Estimated by a model fitted to DFT

{"compound": "HfO2", "space_group": "Pca21", "system": "C on Hf's site next to Lu on Hf's site", "method": "ML-estimated HSE06", "pairing energy (isolated defects minus complex) for C_Hf (q = +2) + Lu_Hf (q = -1) → (C_Hf–Lu_Hf) (q = +1) [eV]": 0.93}
{"compound": "bixbyite In2O3", "system": "bromine-for-oxygen substitution complexed with an yttrium-for-indium substitution", "method": "surrogate HSE06", "pairing energy (isolated defects minus complex) for Br_O (q = +1) + Y_In (q = 0) → (Br_O–Y_In) (q = +1) [eV]": -0.05}
{"compound": "α-quartz SiO2", "system": "interstitial beryllium atom complexed with an interstitial vanadium atom", "method": "estimated HSE06", "pairing energy (isolated defects minus complex) for Be_i (q = 0) + vanadium_i (q = +1) → (Be_i–vanadium_i) (q = +1) [eV]": 1.66}
{"compound": "wurtzite AlN", "space_group": "P63mc", "system": "carbon-for-aluminum substitution complexed with a silicon-for-aluminum substitution", "method": "estimated HSE06", "pairing energy (isolated defects minus complex) for C_Al (q = -1) + Si_Al (q = +1) → (C_Al–Si_Al) (q = 0) [eV]": 1.08}